Estimates, from a fitted model

The reference value for the ML-estimated elastic constant C12 of DyTa5Ru3 is 138 gigapascals.